Output of a DFT surrogate for possibly hypothetical materials (not simulated directly)

Task: estimate the ML-r2SCAN+U result for LaSr2SnO8 [Cmmm].
Answer: imaginary part of the dielectric constant due to interband transitions at 2 eV 0.453

Task: estimate the ML-r²SCAN result for hexagonal Re3Sn [P63/mmc].
Answer: imaginary part of the dielectric constant due to interband transitions at 2 eV 25.7